Machine-learned estimates follow: all values approximate what the named method would give, and none is a calculation or measurement. Some random noise has been added.

The estimated HSE06 functional places the E_bind (isolated defects minus complex) for neutral defects for interstitial N next to interstitial Pd (N_i–Pd_i) in hexagonal BN at 2.8 eV.
With exchange and correlation described by estimated HSE06, the binding energy for neutral defects (positive means attraction) for the complex formed by H incorporated on the O sublattice and interstitial Cr in anatase titanium dioxide (I4_1/amd, #141) is 2.0 eV.
With exchange and correlation described by estimated HSE06, the pair binding energy (neutral defects, positive if bound) for a niobium interstitial paired with a tellurium atom occupying a nitrogen lattice site in alpha-gallium nitride is about -0.2 eV.
System: Al on B's site next to P on N's site in h-BN (P63/mmc); functional: estimated HSE06; E_bind (neutral pair from neutral constituents, > 0 is attractive): about 1.3 eV.
For a pair made of interstitial vanadium and a cobalt dopant on a hafnium site in monoclinic HfO₂, the estimated HSE06 binding energy (neutral pair from neutral constituents, isolated defects minus complex) is about 6.5 eV.
The estimated HSE06 pair binding energy for neutral pair from neutral constituents (positive if bound) for the Au_La–Nb_La center in rhombohedral perovskite AlLaO3 is about 4.3 eV.
For the Eb (neutral defects, positive means attraction) for the P–Cr complex (P(Ga)–Cr(i)) in alpha-GaN, the estimated HSE06 value is 1.53 eV.
The predicted E_bind (energy cost of separating the pair) for neutral pair from neutral constituents for a pair made of a boron interstitial defect and an iron interstitial defect in HfO2 (Pca21), using estimated HSE06, is about 0.1 eV.
In the case of F on C's site next to interstitial Ni in C (Fd-3m), the complex binding energy for neutral defects (positive if bound) from estimated HSE06 is 7.2 eV.
Estimated pair binding energy (neutral defects, positive = bound) for F on O's site next to Sn on Al's site in α-Al2O3 (R-3c) (estimated HSE06): 0.3 eV.
The binding energy (positive if they attract) (between neutral defects) obtained with estimated HSE06 for Ta at an interstitial site next to a S-for-O substitution in ZrSiO₄ (I4₁/amd) is about 0.7 eV.
Entry for Co on Si's site next to H on C's site in 4H-SiC (P63mc): estimated HSE06 pair binding energy for neutral pair from neutral constituents (positive if bound) = about 2.02 eV.
Evaluating the Eb (isolated defects minus complex) for neutral defects for a vacancy on the Si sublattice adjacent to Nb at the Si position in 4H-SiC (P63mc, #186) with estimated HSE06 gives 2.3 eV.
[estimated HSE06] The pair dissociation energy (energy needed to split the neutral pair into isolated neutral defects) for the first-neighbour pair formed by Sb at a site normally held by Se and Cl on the Se sublattice in ML WSe2 is 2.0 eV.
Method: estimated HSE06; property: binding energy (positive if they attract) (between neutral defects); structure: carbon at the oxygen position next to gold at an interstitial site in A-La2O3; value: 2.4 eV.
The estimated HSE06 functional places the binding energy (positive if they attract) (between neutral defects) for the $\mathrm{Cu_{Sn}}$–$\mathrm{Br_{O}}$ pair in rutile tin(IV) oxide (P4$_{2}$/mnm) at about 2.93 eV.
Note on interstitial B next to interstitial Mn in rutile GeO2 (P42/mnm): E_b for neutral pair from neutral constituents (positive = bound) with estimated HSE06 is 0.09 eV.
The predicted binding energy (positive if they attract) (between neutral defects) for the hydrogen-antimony pair (H_O–Sb_Ti) in rutile TiO₂, using estimated HSE06, is about 2.39 eV.
